# Predictions of a model fitted to DFT (not first-principles results)

CrTe₂I (C2/m) was studied in ML-r²SCAN+rVV10, where its electron effective mass m* equals 0.9 m_0.
InAg₂TeSeBr₉ (Cm) was studied in ML-r²SCAN+rVV10, where its electron effective mass m* equals 0.9 m_0.
C₈H₂Mn₂O₆ (R3̄) was studied in ML-r²SCAN+rVV10, without spin-orbit coupling, over all directions, where its electron effective mass m* equals 10 m_0.
ordered Mg₀.₅Zn₀.₅GeP₂ (I4̄) was studied in ML-r²SCAN, where its electron effective mass m* equals 0.4 m_0.
AgAlSi₃O₈ (P1̄) was studied in ML-r²SCAN, where its electron effective mass m* equals 0.5 m_0.
Li5TiP3 (C2/c) was studied in ML-HSE06 with spin-orbit coupling where it matters, over all directions, where its electron effective mass m* equals 0.9 m_0.
Within ML-r²SCAN+rVV10, Sc₄PoTe₃Se₅ (P2₁) is found to have an electron effective mass m* of 0.9 m_0.
Within ML-r²SCAN+rVV10, BaAg₂SnSe₂S₂ (C2) is found to have an electron effective mass m* of 0.27 m_0.
HfPtSe4 (I41md) was studied in ML-r²SCAN+U, where its electron effective mass m* equals 0.5 m_0.
MgCa₃Cu₂O₆ (magnesium calcium copper oxide) (Cm) was studied in ML-r²SCAN, where its electron effective mass m* equals 2.0 m_0.
Bi2BTe6P (P21/m) was studied in ML-HSE06 + SOC, where its electron effective mass m* equals 0.26 m_0.
K3Y2(ScO3)3 (Pna21) was studied in ML-r²SCAN, where its electron effective mass m* equals 1.1 m_0.
MgAl₂Se₄ (magnesium aluminum selenide) (I4̄2m) was studied in ML-r²SCAN+rVV10, where its electron effective mass m* equals 0.25 m_0.
Tl2GeSb2S6 (Pca21) was studied in ML-HSE06 with spin-orbit coupling where it matters, where its electron effective mass m* equals 0.6 m_0.
Within ML-r²SCAN, CaPtTeO6 (P-31c) is found to have an electron effective mass m* of 3 m_0.
Within ML-r²SCAN+rVV10, without spin-orbit coupling, over all directions, Cd4Se3S (Pmm2) is found to have an electron effective mass m* of 0.12 m_0.
Within ML-r²SCAN+rVV10, Mg₂SeCl₂ (R3̄m) is found to have an electron effective mass m* of 0.5 m_0.
Yb₃NdAl₃Br₁₈ (ytterbium neodymium aluminum bromide) (P2₁/c) was studied in ML-r²SCAN+rVV10, where its electron effective mass m* equals 1.1 m_0.
Within ML-r²SCAN+rVV10, Na₃Ca₂UTe₆ (sodium calcium uranium telluride) (Cmc2₁) is found to have an electron effective mass m* of 6 m_0.
InWN₃ (indium tungsten nitride) (C2/c) was studied in ML-r²SCAN, where its electron effective mass m* equals 1.3 m_0.
BaPd(PO4)2 (R-3) was studied in ML-r²SCAN, where its electron effective mass m* equals 10 m_0.
Within ML-r²SCAN, PaMoO₄ (protactinium molybdenum oxide) (P2₁/c) is found to have an electron effective mass m* of 9 m_0.
Within ML-r²SCAN, CsRe(MnO₄)₂ (P3̄) is found to have an electron effective mass m* of 5 m_0.
Within ML-r²SCAN, K₂Ag₂ThS₄ (potassium silver thorium sulfide) (C2/m) is found to have an electron effective mass m* of 0.7 m_0.
Within ML-r²SCAN, B₃NbO₇ (C222₁) is found to have an electron effective mass m* of 1.8 m_0.
Within ML-r²SCAN+rVV10, Cu₆TaVS₈ (copper tantalum vanadium sulfide) (P4̄m2) is found to have an electron effective mass m* of 2.1 m_0.
CaCo₂Se₂S₂ (R3̄m) was studied in ML-r²SCAN+rVV10, where its electron effective mass m* equals 0.7 m_0.
Na5AlO4 (P42/nmc) was studied in ML-r²SCAN, where its electron effective mass m* equals 0.5 m_0.
Within ML-r²SCAN+U, Na₁₂Ga₃NiMo₃F₃₂ (P1̄) is found to have an electron effective mass m* of 5 m_0.
Within ML-r²SCAN, Zr3Rh4Bi4 (I-42m) is found to have an electron effective mass m* of 0.4 m_0.
Within ML-r²SCAN+rVV10, C14H16B2FeO4 (C2/m) is found to have an electron effective mass m* of 7 m_0.
CaPd₂SiSe₄ (C222₁) (carriers: electrons) was studied in ML-HSE06 with spin-orbit coupling where it matters, over all directions, where its electron effective mass m* equals 0.5 m_0.